Approximate values from a learned model:

Calculations on K on AlGaN2(000-1) with ML-r2SCAN meta-GGA yield an interfacial energy γ of 1.9 J/m².
With ML-r2SCAN meta-GGA, we obtain for amorphous Bi69Co31 oxide (remark: a learned potential made the glass) an εs of 23.
With ML-r2SCAN with HSE06 band edges, we obtain for a F_{i} center in TlBaF5 [#15] (remark: further charges may be stable) a (+1/0) thermodynamic transition level above the valence band edge of 1.3 eV.
Calculations on a Mo3Tc gate electrode on amorphous hafnium oxide with ML-r2SCAN meta-GGA (remark: a learned potential made the glass; this method failed a lab check) yield an effective workfunction Φ_eff of 3.9 eV.
Calculations on rhodium (110) deposited on cobalt chromite (110) with ML-r2SCAN+rVV10 (remark: this method failed a lab check) yield an ideal work of separation (W_sep) of 2.2 J/m².
Calculations on the (21-30) surface of CsKMg3As5 [P63mc] with ML-r2SCAN+rVV10 yield a specific surface energy of 0.5 J/m².
Calculations on SmTe3MoSeO12 [P21/c] (at 300 K) with ML-r2SCAN+U yield a kL (no isotope scattering) of 1.4 W/mK.
With ML-r2SCAN+rVV10, we obtain for a neutral V_{S} center in ordered AgTe0.5S1.5 [#9] (S-rich growth conditions) a formation energy E_f of 1.0 eV.
With ML-r2SCAN meta-GGA, we obtain for C solute in Mo at 800 K a Gibbs energy of GB segregation of -2.2 eV.
Calculations on a neutral V_{Te} center in GaTi6Te4 [#63] (Te-rich growth conditions) with ML-r2SCAN meta-GGA yield a formation energy E_f of 3.4 eV.
With ML-r2SCAN meta-GGA, we obtain for the PdCu3/indium phosphide (110) interface an interfacial energy γ of 0.6 J/m².
With ML-HSE06 hybrid DFT, we obtain for CsV2O6 [#2] an electronic dielectric constant of 3.5.